Estimated by a model fitted to DFT

[ML-predicted r2SCAN+rVV10] WC-type MoP(10-10) deposited on tetragonal Ba2PbO4(110) (remark: this method failed a lab check: work of separation): work of separation W_sep = 1.72 J m-2